compound & symmetry & theory & E_f [eV/atom] \\
\hline
HfLaGe2 & Pmn21 & ML-r2SCAN & -0.79 \\
Y2Zr4Ti & R3m & ML-r2SCAN & 0.10 \\
triclinic V2Mn5O8 & P-1 & ML-r2SCANh & -2.22 \\
Zn5Se2 & C2/c & ML-r2SCAN & -0.22 \\
hexagonal PbFe3Mo3P2 & P-62m & ML-r2SCAN & -0.08 \\
rhombohedral FeInAl2O6 & R-3c & ML-r2SCAN & -2.49 \\
rhombohedral Al2Ni7Sc3 & R-3m & ML-r2SCAN & -0.53 \\
Ti4AlCr2CuIr4 & I-4m2 & ML-r2SCAN & -0.67 \\